Within ML-r2SCAN, Eu3Ga5O12 (Ia-3d) is found to have a direction-averaged coefficient of linear thermal expansion (CLTE) at 300 K of 7.2 ppm/K.
Sc3CuSe3Si2 (P-62m) was studied in ML-r2SCAN, where its modulus of rigidity (G) equals 45.7 GPa.